ML-r2SCAN+rVV10 predicts that amorphous Ge20Sb7Se73 (remark: a learned potential made the glass) has a dens. of 4.3 g/cm^3.